Neither calculated nor measured, every value below is a machine-learned model's estimate of what the named method would find. Some random noise has been added.

For the segregation energy for Mg on a host lattice site at the boundary between Si(100) and a film of Pt₃Ga (relaxed from COD 1523390) (remark: an idealized interface), the ML-estimated r²SCAN value is about -3.4 eV.
For arsenic substituting for oxygen neighboring a niobium interstitial (As_{O}–Nb_{i}) in monoclinic hafnium dioxide (P2_1/c), ML-estimated HSE gives the binding energy (positive if they attract) (between neutral defects) as about 3.93 eV.
Method: ML-estimated HSE; property: pair binding energy for neutral pair from neutral constituents (energy cost of separating the pair); structure: a vacancy of O next to Sc on Al's site in α-Al2O3 (R-3c); value: 0.1 eV.
The ML-estimated HSE binding energy (positive if they attract) (between neutral defects) for the (Mo_In–Cl_O) defect complex in bixbyite In2O3 (Ia-3) is -0.3 eV.
At the ML-estimated r²SCAN level, the segregation energy for Se on a host lattice site at the Cu/Si(110) interface (remark: an idealized interface) is -2.1 eV.
Q: What is the ML-estimated HSE binding energy E_b (positive = bound) for neutral pair from neutral constituents for the Fe-Hf pair (Fe_i–Hf_i) in zinc-blende BAs? A: about 1.37 eV.
Our ML-estimated r²SCAN estimate of the minimum segregation energy (interface minus semiconductor interior, at the most favourable site) for C on a host lattice site at the junction of LaRh₃ and Si(111) (remark: an idealized interface) is about -1.2 eV.
Using ML-estimated HSE, we find that the binding energy of the complex (neutral defects, energy cost of separating the pair) for the Te–Ru complex (Te_O–Ru_i) in m-HfO2 is 0.3 eV.
The ML-estimated HSE functional places the binding energy (positive if they attract) (between neutral defects) for a defect pair of substitutional N on the O site and an interstitial Pt atom in cubic scandium oxide (Ia-3, #206) at 4.2 eV.
For a system consisting of a monovacancy with two Te and one Bi substituted in its first shell in diamond cubic Si (Fd-3m), the ML-estimated HSE overall cluster binding energy (all species neutral, positive when more stable than the fully separated parts) is 7.7 eV.
Next is interstitial H at the interface of Si(111) with an overlayer of YGa (remark: an idealized interface), where ML-estimated r²SCAN puts the interfacial dopant segregation energy at about -3.5 eV.
Turning to the complex formed by Mg replacing Si and Cu replacing Si (Mg_Si–Cu_Si) in zincblende SiGe (alloy in an ordered configuration), the ML-estimated HSE binding energy Eb (isolated defects minus complex) for neutral defects amounts to 0.3 eV.
Applied to Cl at an interstitial site at the Ge(110) face beneath a layer of Zr₅Si₃ (remark: an idealized interface), ML-estimated r²SCAN gives the segregation energy (energy change on moving the dopant from inside the semiconductor to its most stable interface site) as -4.0 eV.
The binding energy (isolated defects minus complex) for neutral pair from neutral constituents obtained with ML-estimated HSE for the Fe(C)-Au(i) associate in C (No. 227) is 4.2 eV.
Question: For the Co(0001)/HfO₂(111) (baddeleyite structure) interface after the addition of 1.0e15 C atoms per square centimetre (remark: this method failed a lab check: a work of adhesion's change between two substrates), what is the relaxed film-substrate work of separation in ML-estimated r2SCAN+rVV10? Answer: 1.2 J m⁻².
